Predictions of a model fitted to DFT (not calculations):

ML-DFT (r2SCAN) predicts that KCu2Ge2 (No. 15) has a shear modulus of 24 GPa.
an ML model of the study of a defect (r²SCAN, against HSE06's band edges) gives a copper interstitial defect in Bi2Mo3O12 (No. 14) (remark: further charges may be stable) a defect's formation energy in mid-gap, under the growth that favours it of 0.0 eV.
ML-DFT (r2SCAN) gives Hf6Sc3C2N (I4/mcm) a shear modulus of 77 GPa.
ML-r²SCAN+U predicts that a neutral missing oxygen atom in Co3TeO6 (No. 148) (oxygen chemical potential at its upper limit) has a formation energy of 3.0 eV.
ML-r²SCAN+rVV10 predicts that amorphous 36.4CaO·17.5B2O3·33.8PbO·12.3Al2O3 (remark: a learned potential made the glass) has a Young's modulus of 50 GPa.
ML-r²SCAN+rVV10 predicts that a neutral missing oxygen atom in Mn4OSe3 (No. 215) (oxygen chemical potential at its upper limit) has a formation energy of 4.8 eV.
ML-r²SCAN+rVV10 predicts that C6H3Cl2OTl (No. 14) has a hole mass of 4 m_e.
ML-DFT (r2SCAN) predicts that MnNiPt6 (No. 25) has an estimated band gap of 0.0 eV.
ML-DFT (r2SCAN) gives MoPtSi2 (No. 63) a phonon-limited resistivity at 300 K of 30 μΩ cm.
an ML model of a dielectric-dependent hybrid with spin–orbit coupling gives a KTa0.25Nb0.75O3/PbHfO3 heterostructure, pseudomorphic on BaZrO3(001) (remark: this method failed a lab check) a hole barrier from the first layer into the second of -0.3 eV.
ML-DFT (r2SCAN) gives a neutral missing ruthenium atom in SmRuRhSn (No. 216) (ruthenium chemical potential at its upper limit) a formation energy of -0.2 eV.
ML-r²SCAN with hybrid band edges gives the GaN–a-In0.5Ti0.5O1.5N0.17 interface (remark: a learned potential made the glass; this method failed a lab check) an electron barrier of 0.0 eV.
an ML model of a dielectric-dependent hybrid with spin–orbit coupling predicts that a PbTiO3/LaScO3 heterostructure, pseudomorphic on Ba0.5Sr0.5ZrO3(001) (remark: this method failed a lab check) has a hole barrier from the first layer into the second of 1.0 eV.
an ML model of the study of adsorption in HSE06 (starting from r²SCAN's structures) predicts that the Sc2NiGe6 (001) surface (No. 64) has an adsorption energy of H by HSE06 of -0.3 eV.
an ML model of a learned potential predicts that amorphous Si0.55Ti0.36Ta0.09O1.245N0.533 has a density of 3.6 g/cm³.
ML-DFT (r2SCAN) predicts that Sc5Si3 on c-BN(110) has an interface energy of 2.5 J/m².